Q: What does ML-r²SCAN give for Ce2TiC3 (space group No. 164)?
A: The maximum phonon gap width Δω_max is 44 cm-1.

Task: estimate the ML-r²SCAN result for KZnHf2F11 (space group No. 12).
Answer: electron DOS effective mass 1.1 m0

Q: What does ML-r²SCAN give for Cd5Si3 (space group No. 140)?
A: The cohesive energy per atom with spin-orbit coupling (SOC) is 2.2 eV atom⁻¹.

Task: estimate the ML-r²SCAN result for Y2NiIr (space group No. 123).
Answer: ε_2 at 633 nm 10

Task: estimate the ML-r²SCAN result for Nd2Re3B6 (space group No. 15).
Answer: imaginary part of the interband dielectric function at 1 eV 24

Task: estimate the ML-r²SCAN+rVV10 result for KBiSe2 (space group P63/mmc).
Answer: E 54 GPa

Task: estimate the ML-r²SCAN result for MnPdPtZn (space group No. 216).
Answer: reflectance at 450 nm 49 %

Q: What does ML-r²SCAN + SOC give for C2P4O4S4F4 (space group P2/c)?
A: The hole-band spin splitting is 0.0 meV.

Task: estimate the ML-r²SCAN result for Ho2CuSn6 (space group No. 65).
Answer: elastic anisotropy index Aᵁ 0.25

Q: What does ML-HSE give for the (10-10) face of yttrium oxide (space group No. 159) (from the bulk band edges)?
A: The CBM depth below vacuum is 0.3 eV.

Q: What does ML-r²SCAN+U shifted to the HSE06 gap give for CaYFeTiO6 (space group No. 7)?
A: The Abbe number V_d is 19.

Task: estimate the ML-r²SCAN+rVV10 result for F4H4BaO6 (space group No. 19).
Answer: hole effective mass along c 24 m0